Estimates, from a fitted model

Columns: ML-estimated formation enthalpy [eV/atom]; ML-estimated CTE [10⁻⁶/K]; ML-estimated modulus of compression [gigapascals]
NaPrH4 = -0.52, 24.2, 37
SrFeCo3Pb3F23 = -2.36, 19.6, 30
Ga3O7 = -1.64, 7.8, 130
Yb3Sc5O12 = -3.89, 7.6, 170
SiB = -0.07, 5.5, 150
CeS6 = -0.92, 16.8, 21
BeC4Se = 0.08, 10.5, 61
TiInCo2 = -0.35, 11.4, 160
AgCeF4 = -3.36, 17.1, 80
NbGa1.6Te0.4 = -0.44, 10.7, 110
ZrAgN = -1.01, 10.2, 150
Fe1.2Mn0.8SiTe4 = -0.28, 13.6, 28
Na2MgH4 = -0.29, 31.2, 30
GePd5 = -0.31, 13.0, 170
SmBiO3 = -2.49, 11.2, 80
Li6TiW3O14 = -2.50, 17.8, 90
TbN2 = -1.11, 10.3, 160
Sc2Te2Se2O13 = -1.82, 14.2, 42
iridium(III) selenide [No. 60] = -0.37, 8.4, 140
Cs2NaAsCl6 [No. 225] = -1.67, 36.0, 19
SnAs2F8 = -2.16, 29.2, 14
CaSe6 [Pm-3m] = -0.55, 20.4, 24
HI2 = 0.03, 37.9, 7.8
PbBr3 = -0.78, 30.1, 17
Li2Si2Se5 = -0.89, 16.2, 24
Mg0.09Fe0.91O = -1.59, 11.7, 160
RuMn3 = -0.12, 13.8, 130
AuF = -0.55, 15.7, 29
Li17Ge4 [No. 216] = -0.33, 29.8, 28
Sc5Ge3 = -0.96, 12.3, 90
Nb4Sn = -0.15, 9.1, 170
Mn5.4Ti0.6N5.4 [No. 139] = -0.60, 10.8, 170